Calculated results with some random noise added

{"compound": "GaN", "system": "indium–lithium defect pair (In(Ga)–Li(i))", "method": "approximate HSE06", "binding energy E_b for Fermi energy at mid-gap (positive = bound) [eV]": -0.19}
{"compound": "monoclinic ZrO2", "system": "hafnium–nitrogen defect pair (Hf(Zr)–N(O))", "method": "approximate HSE06", "(4+/2+) thermodynamic transition level above the valence band edge [eV]": 1.42}
{"compound": "baddeleyite-type HfO2", "system": "calcium–silicon defect pair (Ca(Hf)–Si(Hf))", "method": "approximate HSE06", "remark": "some electrons of Ca_Hf–Si_Hf(-3) may be the host's own; some electrons of Ca_Hf–Si_Hf(-4) may be the host's own; Ca_Hf–Si_Hf(-4) may not be converged", "(3-/4-) thermodynamic transition level above the valence band edge [eV]": 5.33}
{"compound": "sapphire (Al2O3)", "system": "carbon–calcium defect pair (C(Al)–Ca(Al))", "method": "approximate HSE06", "(1-/2-) thermodynamic transition level above the valence band edge [eV]": 5.02}